Surrogate-model predictions

{"formula": "trigonal Ti3O(0001)/orthorhombic YAlO3(110)", "xc": "ML-predicted r2SCAN+rVV10", "remark": "this method failed a lab check: work of separation", "work of separation [J/m²]": 2.75}